Surrogate-model predictions

With surrogate HSE06, we obtain for the Cl_O-Mo_Ga complex in monoclinic Ga2O3 a Fermi-level-dependent binding energy at mid-gap of -0.56 eV.

With ML-predicted HSE06, we obtain for interstitial Cu next to interstitial Cu in theta-Al2O3 (C2/m) a pair binding energy for a Fermi level at the valence band's top of -2.01 eV.

Calculations on the nearest-neighbour pair of substitutional Hf on the Ga site and a single F interstitial in wurtzite GaN with ML-predicted HSE06 yield a binding energy of the +1 complex of 0.58 eV.

With ML-predicted HSE06, we obtain for Ta migration by the interstitial mechanism in CaF2 (Fm-3m) (fluorite-type, charge +2) a diffusion barrier of 2.22 eV.